Surrogate-model predictions

## 4H-SiC, Te_C-Mn_i pair
surrogate HSE06 results
remark: shallow levels aren't counted
+1/0 ionization level above the VBM: 2.67 eV

## monoclinic HfO2, P-on-O substitution directly beside a single Ba atom replacing Hf
ML-estimated HSE06 results
remark: shallow levels aren't counted
+5/+3 level, VBM-referenced: 1.47 eV

## HfZrO4 in Pc, Na at a site normally held by Zr in the first coordination shell of substitutional Sr on the Hf site, an ordered alloy
estimated HSE06 results
remark: shallow levels aren't counted
thermodynamic -3/-5 level above the valence band: 2.14 eV

## monoclinic ZrO2 in P21/c, nearest-neighbor pair of a W atom occupying a Zr site and As at a Zr site
ML-HSE06 results
remark: shallow levels aren't counted
0/-1 level, VBM-referenced: 3.84 eV